Rough figures, taken from calculations and perturbed at random

[approximate HSE06] 2H-tungsten disulfide (space group P6_3/mmc, no. 194), O(S)-Mo(W) associate: association energy (neutral pair from neutral constituents, positive = bound) = 0.21 eV
[approximate HSE06] monoclinic HfO2 (space group P21/c), Nb on Hf's site next to interstitial H: association energy (EF at the CBM, positive = bound) = -0.29 eV
[approximate HSE06] MgO (space group Fm-3m), Al on Mg's site next to F on O's site: association energy (Al(Mg)^+ + F(O)^+ ⇌ (Al(Mg)-F(O))^2+, positive = bound) = -0.72 eV
[approximate HSE06] diamond cubic silicon (space group Fd-3m, no. 227), V(Si)-Ga(Si) associate: association energy (EF at the VBM, positive = bound) = 1.75 eV
[approximate HSE06] α-Al2O3 (space group R-3c), C on O's site next to Ge on Al's site (remark: C_O–Ge_Al(+5) may not be converged; C_O(+4) may not be converged): association energy (C(O)^4+ + Ge(Al)^+ ⇌ (C(O)-Ge(Al))^5+, positive = bound) = -1.51 eV